Estimated by a model fitted to DFT

Task: estimate the ML-predicted HSE06 result for As on Hf's site next to C on O's site in polar orthorhombic HfO2.
Answer: binding energy (positive if they attract) (As_Hf(+1) + C_O(+4) → As_Hf–C_O(+5)) 1.86 eV

Q: What does ML-estimated HSE06 give for a nearest-neighbor pair of a N_i interstitial and zinc on the germanium site in tetragonal GeO2?
A: The pair binding energy (Zn_Ge(0) + N_i(+2) → Zn_Ge–N_i(+2)) is 1.95 eV.

Q: What does estimated HSE06 give for Mg on La's site next to Re on La's site in hexagonal La2O3 (P-3m1)?
A: The binding energy (positive if they attract) (Mg_La(-1) + Re_La(+1) → Mg_La–Re_La(0)) is 0.35 eV.

Task: estimate the ML-estimated HSE06 result for substitutional sulfur on the oxygen sublattice next to a fluorine atom at an interstitial site in cubic In2O3.
Answer: binding energy evaluated at mid-gap 1.32 eV

Task: estimate the ML-HSE06 result for a nearest-neighbor pair of Si at a Ga site and Cl in place of one As atom in zinc-blende GaAs.
Answer: energy gain upon Cl_As(+2) + Si_Ga(+1) → Cl_As–Si_Ga(+3) -0.8 eV

Q: What does surrogate HSE06 give for the first-neighbour pair formed by one W atom in place of a host Sn atom and I at a site normally held by O in rutile SnO2?
A: The stabilization energy of the pair in I_O(+1) + W_Sn(0) → I_O–W_Sn(+1) is 0.49 eV.

Q: What does estimated HSE06 give for a B_Si substitution next to titanium on the silicon site in sinoite (Si2N2O)?
A: The Fermi-level-dependent binding energy at mid-gap is 0.32 eV.

Q: What does ML-predicted HSE06 hybrid DFT give for a defect pair of a Mo dopant on a Ga site and a vanadium interstitial in wurtzite gallium mononitride (P6$_{3}$mc)?
A: The pair binding energy ((Mo$_{Ga}$–vanadium$_{i}$)$^{+1}$ from Mo$_{Ga}^{0}$ + vanadium$_{i}^{+1}$, > 0 is attractive) is 1.16 eV.

Task: estimate the ML-HSE06 result for a Re_Be substitution beside substitutional Ca on the Be sublattice in wurtzite BeO (P63mc).
Answer: binding energy of the pair in charge state 0 0.36 eV

Q: What does ML-HSE06 give for Be on C's site next to F on C's site in 4H-SiC?
A: The binding energy for E_F pinned at the conduction band's bottom is 1.54 eV.

Task: estimate the surrogate HSE06 result for a nearest-neighbor pair of a manganese interstitial and a F_i interstitial in diamond cubic Si (Fd-3m).
Answer: binding energy with the Fermi level at the valence band's top -0.02 eV

Q: What does estimated HSE06 give for K on Si's site next to Ti on Si's site in ZrSiO4 (I41/amd)?
A: The complex binding energy, K_Si(+1) + Ti_Si(0) → K_Si–Ti_Si(+1) is 0.47 eV.